README: all listed values are machine-learned estimates of what the stated method would give and should not be cited as calculations or measurements. Some random noise has been added.

Here the binding energy (positive if they attract) (between neutral defects) for La substituting for B paired with O substituting for As in cubic boron arsenide is given by surrogate HSE06 as 3.80 eV.
As for the H-As pair (H_O–As_O) in α-SnO (P4/nmm, tetragonal), the binding energy Eb for neutral pair from neutral constituents (positive means attraction) with surrogate HSE06 comes out at 0.4 eV.
If surrogate HSE06 is used for B_i-Fe_Ti in rutile titanium(IV) oxide, the resulting binding energy (positive if they attract) (between neutral defects) is 3.9 eV.
Going by surrogate HSE06, the pairing energy (positive means attraction) for neutral defects for the (Li(i) + O(As)) complex in AlAs should be about 1.1 eV.
The entry for a carbon-on-scandium substitution paired with an interstitial titanium atom in cubic Sc$_2$O$_3$ records the surrogate HSE06 binding energy (positive if they attract) (between neutral defects) as about 4.0 eV.
